ML estimates for known or invented materials (not first-principles results):

Calculations on Sr0.5Pb0.5HfO3/SrHfO3 on LaScO3(001) with an ML model of a dielectric-dependent hybrid + spin-orbit coupling (remark: this method failed a lab check) yield a ΔEv (first layer relative to the second layer) of 1.26 eV.